ML estimates (not first-principles results).

68.6HfO$_{2}$–16.3K$_{2}$O–15.1SiO$_{2}$ glass (mol%) | ML-r²SCAN+rVV10 (remark: a learned potential made the glass) | Young's modulus 81 GPa
tetragonal MgPdTi (P-4m2, #115) | ML-G0W0 with spin-orbit coupling | estimated band gap 0.5 eV
GaN(10-10) with a MoB overlayer | ML-r²SCAN with HSE06 band edges (remark: this method failed a lab check) | electron barrier 0.9 eV
GaAsP (P content 6.25%)/Al$_{0.375}$Ga$_{0.625}$P$_{0.6875}$Sb$_{0.3125}$ interface, (001) orientation, at the in-plane lattice constant of GaAs$_{0.5}$P$_{0.5}$ | ML-HSE06 + SOC (remark: this method failed a lab check) | electron barrier from the first layer into the second -0.1 eV
AlSr on an a-Al$_{2}$O$_{3}$ substrate | ML-r²SCAN (remark: a learned potential made the glass; this method failed a lab check) | effective work function 3.3 eV
monolayer WSSe (Se side down) contacted by Ir(100) | ML-r²SCAN+rVV10 with HSE06 band edges (remark: this method failed a lab check) | electron barrier 1.1 eV
Y12V8Ag3Ge4C8 (Cmcm), (010) surface | ML-r²SCAN | surface energy 1.2 J/m²
cubic CuPtNb$_{6}$ (Pm-3, #200) | ML-r²SCAN | shear modulus 83 GPa
RbScO2 (R-3m), (0001) surface, from the bulk band edges | ML-r²SCAN+rVV10 | ionization potential 1.8 eV
Ge2ON2 (Imm2) | ML-r²SCAN (remark: without LO-TO splitting) | highest zone-center phonon frequency 931 cm⁻¹
Ca4Y6Te10Ru5 (P-3m1) | ML-r²SCAN | resistivity at 300 K 113 μΩ cm
tetragonal PtGe$_{2}$O$_{6}$(110) slab (P4$_{2}$/mnm, #136), from the bulk band edges | ML-r²SCAN+U | ionization potential 7.9 eV
orthorhombic Ta$_{2}$YRbO$_{7}$(101) slab (Imma, #74) | ML-PBEsol | surface energy 0.9 J/m²
triclinic ZrFe$_{2}$Si$_{6}$Ge$_{3}$Pt$_{21}$ (P1, #1) | ML-r²SCAN | formation energy -0.6 eV per atom
triclinic Mo$_{22}$H$_{18}$F$_{4}$I$_{2}$N$_{2}$S$_{2}$ (P-1, #2) | ML-r²SCAN+rVV10 | formation energy -0.4 eV per atom
cubic Be$_{4}$SiN$_{4}$ (P-43m, #215) | ML-r²SCAN (remark: without LO-TO splitting) | highest zone-center phonon frequency 939 cm⁻¹
Ga5As3Se3 (Cm), (010) surface | ML-r²SCAN+rVV10 | ionization potential 5.6 eV
LaScO$_{3}$/K$_{0.5}$Na$_{0.5}$NbO$_{3}$ interface, (001) orientation, at the in-plane lattice constant of SrTiO$_{3}$ | an ML model of a dielectric-dependent hybrid + SOC (remark: this method failed a lab check) | hole barrier from the first layer into the second 0.1 eV
KO(110)/YScO$_{3}$(100) heterojunction | ML-r²SCAN+rVV10 with HSE06 band edges | valence offset (film less substrate) 1.0 eV
Sn3Hf on amorphous Al2O3 with 4.5 O/nm² between them | ML-r²SCAN (remark: a learned potential made the glass; this method failed a lab check) | effective work function 4.4 eV
hexagonal CuMg$_{2}$Ca$_{2}$As$_{3}$ (P6$_{3}$/mmc, #194) | ML-r²SCAN+rVV10 | shear modulus 45 GPa
triclinic AlRh$_{2}$Zn$_{6}$ (P-1, #2) | ML-r²SCAN | bulk modulus 132 GPa
orthorhombic Ga$_{3}$Zn$_{13}$ (Pmm2, #25) | ML-r²SCAN | estimated band gap 0.0 eV
Fm-3m CoSi2(111) on P2/c GdTaO4(010) | ML-r²SCAN+rVV10 (remark: this method failed a lab check) | work of separation 0.8 J/m²
triclinic CrFe$_{2}$Se$_{4}$(011) slab (P-1, #2) | ML-r²SCAN+rVV10 | ionization potential 5.4 eV
hexagonal Hf$_{2}$B$_{2}$N(10-11) slab (P-6m2, #187) | ML-PBEsol | surface energy 2.8 J/m²
amorphous In42Sn25Cu18Zn15 oxide | ML-r²SCAN+rVV10 (remark: a learned potential made the glass) | Young's modulus 107 GPa
BaTiO$_{3}$/PbTiO$_{3}$ interface, (001) orientation, at the in-plane lattice constant of NdGaO$_{3}$ | an ML model of a dielectric-dependent hybrid + SOC (remark: this method failed a lab check) | hole barrier from the first layer into the second -1.0 eV
trigonal MgCd$_{2}$Rb$_{3}$Cl$_{9}$ (P-3m1, #164) | ML-r²SCAN+U+rVV10 | hole mass 1.6 m_e
monoclinic Y$_{4}$SbAs$_{2}$Se (P2/m, #10) | ML-r²SCAN+rVV10 | bulk modulus 79 GPa
monoclinic Ce$_{5}$Se$_{4}$S$_{6}$ (P2$_{1}$/c, #14), at 300 K | ML-r²SCAN+rVV10 | isotopically pure lattice thermal conductivity 1.7 W/(m K)
amorphous Fe62B26P12 | ML-r²SCAN (remark: a learned potential made the glass; the modulus is about 15% above a fully relaxed glass's) | Young's modulus 189 GPa